Estimates for ideal, clean interfaces

With ML-estimated r2SCAN+rVV10, we obtain for Im-3m Ta(110) deposited on F-43m ScPtSb(110) (remark: this method failed a lab check: work of separation) a work of separation of 3.54 J/m².
With ML-estimated r2SCAN+rVV10, we obtain for Pm-3m ThTe(110) deposited on Fd-3m LaRh2(111) a work of separation of 2.39 J/m².
Calculations on Pna21 ZnGeN2(010) on Pnma SrTa2O6(100) with ML-estimated r2SCAN+rVV10 yield a work of separation of 0.99 J/m².
Calculations on Cr(110) on OsO2(110) (rutile structure) with ML-estimated r2SCAN+rVV10 (remark: this method has passed no lab check, and failed one on pairs that react) yield a work of separation of 3.97 J/m².
With ML-estimated r2SCAN+rVV10, we obtain for P3221 SiO2(10-10) deposited on R-3 La4Ti3O12(01-12) a work of separation of 3.29 J/m².
With ML-estimated r2SCAN+rVV10, we obtain for Pm-3m NbO(100) deposited on Pm-3m CsPbBr3(100) (remark: this method failed a lab check: work of separation) a work of separation of 1.06 J/m².
With ML-estimated r2SCAN+rVV10, we obtain for the interface between Be(0001) and TiSi-ended Mn5Si3-type Ti5Si3(0001) (remark: this method has passed no lab check, and failed one on pairs that react) a work of separation of 3 J/m².
Calculations on F-43m GaAs(100) deposited on P63mc KSnAs(10-10) with ML-estimated r2SCAN+rVV10 yield a work of separation of 0.65 J/m².
Calculations on Fm-3m Au(110) deposited on I-4 Zr3Te(101) with ML-estimated r2SCAN+rVV10 yield a work of separation of 3.12 J/m².
Calculations on I-42d AgAlTe2(110) on R-3m Sb2Te2Se(0001) with ML-estimated r2SCAN+rVV10 yield a work of separation of 0.21 J/m².
Calculations on Fddd TiSi2(010) on Pnma TiB(210) with ML-estimated r2SCAN+rVV10 yield a work of separation of 3.97 J/m².
With ML-estimated r2SCAN+rVV10, we obtain for Pm-3m CoGa(110) on C2/m As2Te3(001) (remark: this method failed a lab check: work of separation) a work of separation of 1.36 J/m².